According to ML-r2SCAN with HSE06 band edges, Ti3Au on a Ge(110) substrate (remark: this method failed a lab check) has an n-type SBH of 0.53 eV.

At the ML-r2SCAN+rVV10 with HSE06 band edges level, the tetragonal BaCu2O2(001)/hexagonal AlN(10-10) interface shows a valence band lineup (BaCu2O2 measured from AlN) of 0.60 eV.

At the ML-r2SCAN+rVV10 level, P4/mmm TiAlN2(001) [rock salt (100)] on P63/mmc LaSeF(0001) (remark: this method failed a lab check) shows a W_sep of 1.16 J/m2.

According to ML-r2SCAN, quasi-harmonic to first order, BaGaIn2 [Amm2] has an α_V/3 at 300 K (r2SCAN) of 19.5 10⁻⁶/K.

According to ML-PBEsol, MgTi12Co3N2 [R-3m] has a ρ(300 K) of 139 μΩ·cm.

According to ML-r2SCAN+rVV10 with HSE06 band edges, orthorhombic Ga(100) on top of tetragonal BaMoO4(001) (remark: this method failed a lab check) has an n-type SBH of 0.92 eV.

According to ML-HSE06, K2MgO6Rh2 [R-3] has a predicted E_gap of 1.16 eV.

According to ML-r2SCAN+rVV10, (Ta2O5)0.633(HfO2)0.25(SrO)0.083(Nb2O5)0.033 glass (remark: a learned potential made the glass) has a mass density ρ_m of 7.55 g/cm3.

At the ML-r²SCAN level, amorphous SiO2/HfO2 with a mixed-oxide dipole layer (75% Ca, 25% Ge) (remark: a learned potential made the glass; this method failed a lab check; the HfO2 is largely crystalline) shows a ΔV_T of -0.689 V.

At the ML-r2SCAN+rVV10 with HSE06 band edges level, the Co(0001)–CaMoO4(001) interface shows an n-type SBH of 0.72 eV.

According to ML-r²SCAN, the (001) surface of NaIr2Ge2 [I4/mmm] has a CO adsorption energy using the regularized-restored SCAN (r²SCAN) functional of -0.59 eV.

At the ML-PBEsol level, Gd3N4 [Fd-3m] shows a bulk modulus of 146 GPa.